Machine-learning estimates, not calculations

I4/mmm SrGa4(112) on F-43m CuI(110) by ML-estimated r2SCAN+rVV10 (remark: this method failed a lab check: work of separation) -> interface separation energy 0.8 J/m²